Surrogate-model predictions

* film of YPt2(111) on Ba3P2O8(0001): ML-predicted r²SCAN+rVV10 (remark: this method failed a lab check: work of separation) work of separation 1.54 J/m²
* film of PrCuS2(001) on CaBr2(100): ML-predicted r²SCAN+rVV10 work of separation 0.56 J/m²
* film of AlNbO4(001) on Sm2O2Te(101): ML-predicted r²SCAN+rVV10 work of separation 0.85 J/m²
* film of TbAs(100) on Cu2CdGeTe4(001): ML-predicted r²SCAN+rVV10 (remark: this method failed a lab check: work of separation) work of separation 0.67 J/m²